Task: estimate the ML-r2SCAN+rVV10 result for BaCaPdGa (R3m).
Answer: elastic modulus 15.2 GPa

Q: What does ML-r2SCAN+rVV10 give for Sr2NH (R-3m)?
A: The elastic modulus is 79 GPa.